- ordered Sc0.5Al0.5Mo3N5 (11-20) surface in R3m: ML-r²SCAN work function 4.25 eV